Rough figures, taken from calculations and perturbed at random.

Approximate r2SCAN migration barrier (in all three dimensions) for interstitial vanadium diffusion in gallium arsenide (GaAs) (F-43m, #216, zinc-blende, 2+ charge state, unpaired electrons: 3): about 1.69 eV.
Modelling La migration by the interstitial mechanism in InGaZnO4 (P2/m, ordered crystalline, charge +3) (remark: In r2SCAN another form that isn't compact lies up to 0.5 eV below the one that the barrier counts from) with approximate r2SCAN, one finds that the migration barrier (along [0 1 0]) is 1.72 eV.
Note that the approximate HSE06 migration barrier (in all three dimensions) for V_Sn-mediated Sr_Sn diffusion in tin dioxide (SnO2) (P42/mnm, #136, rutile, 6- charge state) (remark: The guest and the vacancy have formal charges of one sign, so they may repel, and be kept together only by the definition) is about 2.43 eV.
According to approximate HSE06, the migration barrier (within the (0 0 1) plane) for interstitial Ge diffusion in tungsten disulfide (WS2) (P63/mmc, #194, bulk 2H, neutral charge state) (remark: r2SCAN's barrier changed by -0.12 eV from the smaller supercell to the larger, so it may not be converged in the cell's size) equals 0.50 eV.
The short answer is that the approximate r2SCAN migration barrier (at least along [1 0 0]) for B migration by the interstitial mechanism in NiSi2 (Fm-3m, fluorite-type) is about 0.1 eV.
For reference, the approximate HSE06 migration barrier (along [0 1 0]) for Zn migration by the interstitial mechanism in Al2O3 (C2/m, θ-phase, charge +2) is about 1.30 eV.
Within approximate r2SCAN, the migration barrier (in all three dimensions) for Br migration by the interstitial mechanism in ZnTe (F-43m, zinc-blende, charge -1) comes to about 0.91 eV.
In approximate r2SCAN, the migration barrier (in all three dimensions) associated with In migration by the vacancy mechanism in NiSi2 (Fm-3m, fluorite-type, on Ni's site, paired with a vacancy of Ni) (remark: In r2SCAN the search met a form with two or more host atoms on other elements' sites, 3.3 eV under the path's top) is 3.66 eV.
In the case of V_Si-mediated B_Si diffusion in silicon (Si) (Fd-3m, #227, diamond-cubic, neutral charge state, unpaired electrons: 1), the migration barrier (in all three dimensions) from approximate r2SCAN is about 2.34 eV.
Approximate HSE06 migration barrier (in all three dimensions) for interstitial Ar diffusion in boron arsenide (BAs) (F-43m, #216, zinc-blende, neutral charge state): 1.95 eV.
